Surrogate-model predictions

Cmcm YGe3(010) on P63/mmc CaIn2P2(10-12)
functional: ML-predicted r2SCAN+rVV10
remark: this method failed a lab check: work of separation
work of separation: 1.9 J/m2

Co$_2$FeAl(100) [Fm$\bar{3}$m]/PtIn$_2$(111) [Fm$\bar{3}$m]
functional: ML-predicted r2SCAN+rVV10
work of separation: 2.3 J/m2